None of the values below was calculated or measured; each is a machine-learned estimate of what the named method would yield. Some random noise has been added.

The ML-predicted r2SCAN number for the interfacial dopant segregation energy of HfZn2 on Si(110) with Sn on the Si sublattice at the interface (remark: an idealized interface) is -0.5 eV.
For Se on a host lattice site at the buried interface of Hf5Si3-covered SiGe(110) (remark: an idealized interface), the ML-predicted r2SCAN segregation energy is about -2.33 eV.
Note that the ML-predicted r2SCAN dopant segregation energy (best interface site relative to the semiconductor interior, negative if the interface is preferred) for interstitial Sc placed at the Ca (fcc)-on-Si(111) interface (remark: an idealized interface) is -1.58 eV.
The table lists the ML-predicted r2SCAN segregation energy (negative when the best interface site is more stable than a site inside the semiconductor) for As on the Si sublattice at the interface of VGe2 on SiGe(001) (remark: an idealized interface) as -1.0 eV.
System: a single Mo interstitial at the buried interface of V (bcc)-covered Ge(001) (remark: an idealized interface); functional: ML-predicted r2SCAN; minimum segregation energy (interface minus semiconductor interior, at the most favourable site): -3.7 eV.
ML-predicted r2SCAN segregation energy for interstitial H at the interface that Si(001) forms with alpha-FeSi2 (remark: an idealized interface): -2.13 eV.
The entry for the Er (hcp)/Si(111) interface with the C interstitial (remark: an idealized interface) records the ML-predicted r2SCAN segregation energy (energy change on moving the dopant from inside the semiconductor to its most stable interface site) as about -3.87 eV.
If ML-predicted r2SCAN is used for a single Ag interstitial at an interface site in the V3Si/SiGe(001) stack (remark: an idealized interface), the resulting energy of segregation (dopant at the optimal interface site minus dopant in the semiconductor) is about -1.8 eV.
Within the ML-predicted r2SCAN approximation, the energy of segregation (dopant at the optimal interface site minus dopant in the semiconductor) for the ErS (relaxed from COD 1527342)/Si(111) interface with Cu at an interstitial site (remark: an idealized interface) takes the value about -1.71 eV.
We consider an interface between Co and Ge(110) containing interstitial Mn (remark: an idealized interface), for which the ML-predicted r2SCAN interfacial segregation energy is -3.36 eV.
Using ML-predicted r2SCAN, we find that the segregation energy (minimum dopant energy over interface sites minus its energy within the semiconductor) for interstitial Zr at the boundary between Ge(111) and a film of Os (hcp) (remark: an idealized interface) is -3.1 eV.
Density functional theory with ML-predicted r2SCAN puts the interfacial dopant segregation energy for interstitial Mn in the interfacial region of Au/Si(111) (remark: an idealized interface) at -1.5 eV.
As for one N atom in an interstitial position located at the Ge(001)/Bi (arsenic type) boundary (remark: an idealized interface), the segregation energy with ML-predicted r2SCAN comes out at -1.6 eV.
